Surrogate-model predictions for known or invented materials:

| formula | symmetry | method | static dielectric constant κ |
|---|---|---|---|
| Ga2MoO6 | Pbcn | ML-r2SCAN meta-GGA | 35.7 |
| CdAs5P3 | Cm | ML-r²SCANh | 13.4 |
| Ni2FeAsO6 | R3 | ML-r²SCAN+U and HSE06 | 13.0 |
| ZnMnAl4Se8 | P-4 | ML-r²SCAN+rVV10 and HSE06 | 7.9 |
| PtSnSi22O48 | C2/m | ML-r2SCAN meta-GGA | 7.5 |
| Li3Cd2Sn2Ge6P37 | P3 | ML-B3LYP | 12.7 |
| Ba7In2S6F8 | C2/m | ML-r2SCAN meta-GGA | 12.9 |
| CaSnS3 | P21/m | ML-r2SCAN meta-GGA | 12.9 |
| copper aluminum tungsten selenide (CuAl2W3Se8) | R3m | ML-r²SCAN and PBEsol+U | 12.8 |
| Li4Zr4GaGe3Ir4 | P1 | ML-r2SCAN meta-GGA | 27.6 |
| AlV2Cu2BiO10 | P1 | ML-r²SCAN and HSE06 | 13.4 |
| strontium tin telluride (Sr4SnTe5) | I4 | ML-r²SCAN and r²SCAN+rVV10 | 20.7 |
| CuHgO2 | Pmna | ML-r²SCAN and HSE06 | 8.6 |
| barium zinc magnesium phosphide (BaZnMgP2) | Cmc21 | ML-r²SCAN and r²SCAN+rVV10 | 16.9 |
| DyMgCoPtO6 | Fddd | ML-r2SCAN meta-GGA | 13.9 |
| thallium vanadium oxide (TlVO3) | Pnma | ML-r²SCAN+U and HSE06 | 15.0 |